Predictions of a model fitted to DFT for possibly hypothetical materials (not calculations):

We ran ML-r²SCAN on the (001) face of MnFeAs in Pnma and found that its surface energy σ is 1.1 J/m².
We ran ML-HSE06 on AgBiSeF2 in Cmcm and found that its estimated energy gap is 2.5 eV.
We ran ML-r²SCAN on a neutral O vacancy in Mg7FeO8 in Fm-3m (O-rich) and found that its ΔE_f is 6.5 eV.
When CuZn (110) on a cubic perovskite-type SrMoO3 (110) substrate is calculated with ML-r2SCAN+rVV10 (remark: this method failed a lab check), the interface separation energy is 1.4 J/m².
When the (100) face of Pr2ZnO4 in Cmce is calculated with ML-r²SCAN (remark: 4f levels left out), the ionisation energy is 5.3 eV.
When β-In0.5Ga1.5O3/β-Al1.25Ga0.75O3 on β-Ga2O3(010) is calculated with an ML model of a dielectric-dependent hybrid + spin-orbit coupling (remark: this method failed a lab check), the band offset CBM(second layer) − CBM(first layer) is 1.8 eV.
We ran ML-r2SCAN+rVV10 on non-crystalline 42.5HfO2-18.1Nb2O5-32.5SiO2-6.9Y2O3 (mol%) (remark: a learned potential made the glass) and found that its formation energy relative to the pure elements is -3.3 eV/atom.
When Os (0001) on a SrO-terminated cubic perovskite-type SrTiO3 (001) substrate is calculated with ML-r2SCAN+rVV10 with HSE06 band edges, the barrier height Φ_Bn is 1.7 eV.